Neural-network predictions for known or invented materials (not calculations).

Within ML-r²SCAN, Mn3Sb4 (space group C2/m, No. 12) is found to have an elastic tensor component C11 of 93 GPa.